Approximate values from a learned model for materials that may not exist (not simulated directly):

compound, functional, remark, density [g/cm³]
amorphous Al0.37W0.37Zr0.26O2.18, ML-r2SCAN+rVV10, a learned potential made the glass, 5.07
W0.6Al0.32Fe0.08 glass, ML-DFT-r2SCAN, a learned potential made the glass, 13.40
"amorphous silicon aluminum calcium oxynitride (Al/(Si+Al+Ca) = 0.3, Ca/(Si+Al+Ca) = 0.24, N/(N+O) = 0.2)", ML-r2SCAN+rVV10, a learned potential made the glass, 2.82
amorphous Ge0.44Se0.38P0.1S0.08, ML-r2SCAN+rVV10, a learned potential made the glass, 4.39
"amorphous aluminum hafnium oxynitride (Hf/(Al+Hf) = 0.26, N/(N+O) = 0.07)", ML-r2SCAN+rVV10, a learned potential made the glass, 5.27
amorphous Al0.66W0.34O2.01, ML-r2SCAN+rVV10, a learned potential made the glass, 4.63
amorphous 82.9B2O3–7.6Al2O3–9.5ZrO2 (mol%), ML-r2SCAN+rVV10, a learned potential made the glass, 2.13
amorphous 78SiO2–14MgO–8TiO2 (mol%), ML-r2SCAN+rVV10, a learned potential made the glass, 2.43